Machine-learning estimates, not calculations

At the ML-r2SCAN+rVV10 level, LaNi2(111) on top of RuSb2(110) (remark: this method failed a lab check: work of separation) shows an interface separation energy of 2.29 J m-2.
At the ML-r2SCAN+rVV10 level, BAs(110) on top of Ar(100) shows an interface separation energy of 0.14 J m-2.
According to ML-r2SCAN+rVV10, YPO4(110) on top of Mg2SiO4(100) has an interface separation energy of 0.88 J m-2.
At the ML-r2SCAN+rVV10 level, Pnma Cr3C(010) on Pm-3m MgPd(110) shows an interface separation energy of 3.61 J m-2.
According to ML-r2SCAN+rVV10, rhombohedral Ga2O3(01-12) on top of LaBO3(100) has an interface separation energy of 1.44 J m-2.
According to ML-r2SCAN+rVV10, a Pd(111)/TaN(001) (rock salt type) stack (remark: this method has passed no lab check, and failed one on pairs that react) has a work of interfacial separation per unit area of 3.83 J m-2.
At the ML-r2SCAN+rVV10 level, P63/mmc Tm(10-10) on I41/amd TiO2(101) (remark: this method failed a lab check: work of separation) shows an interface separation energy of 3.07 J m-2.
At the ML-r2SCAN+rVV10 level, P63/mmc C(0001) on Fm-3m Ir(111) shows an interface separation energy of 0.61 J m-2.